| formula | symmetry | theory | absorption threshold for vertical transitions at α = 1 μm⁻¹ [eV] |
|---|---|---|---|
| tetragonal MgBr2 | No. 136 | ML-r²SCAN shifted to the HSE06 gap | 5.43 |
| orthorhombic RbTeF5 | No. 62 | ML-r²SCAN shifted to the HSE06 gap | 6.85 |
| orthorhombic Sr3Y3GaB2O12 | No. 44 | ML-r²SCAN shifted to the HSE06 gap | 5.87 |
| CrO3 | Pc | ML-r²SCAN+rVV10 shifted to the HSE06 gap | 3.34 |
| triclinic Te18H36La2O18S6 | No. 2 | ML-r²SCAN+rVV10 shifted to the HSE06 gap | 1.74 |
| triclinic Rb4IrO5 | No. 2 | ML-r²SCAN shifted to the HSE06 gap | 2.06 |
| orthorhombic C2H2Cl2N2PbS2 | No. 19 | ML-r²SCAN+rVV10 shifted to the HSE06 gap | 3.95 |
| orthorhombic FrBe3Tl2I6Cl7 | No. 65 | ML-r²SCAN shifted to the HSE06 gap with spin–orbit coupling | 1.77 |
| rhombohedral Ta2W7O19 | No. 160 | ML-r²SCAN+rVV10 shifted to the HSE06 gap | 1.89 |
| triclinic C15H13SO3 | No. 2 | ML-r²SCAN+rVV10 shifted to the HSE06 gap | 3.08 |
| monoclinic PrLuFeCuO5 | No. 15 | ML-r²SCAN+U shifted to the HSE06 gap | 2.71 |
| UBr2Cl2 | C2/m | ML-r²SCAN+rVV10 shifted to the HSE06 gap | 3.00 |
| monoclinic B15H20Cl2NRh | No. 11 | ML-r²SCAN+rVV10 shifted to the HSE06 gap | 2.47 |
| orthorhombic FrFeTmN3O11 | No. 62 | ML-r²SCAN+U shifted to the HSE06 gap | 4.23 |
| tetragonal KFr(SH)2 | No. 87 | ML-r²SCAN shifted to the HSE06 gap | 4.48 |
| orthorhombic Cs2Ag2ThSe4 | No. 21 | ML-r²SCAN+rVV10 shifted to the HSE06 gap | 2.78 |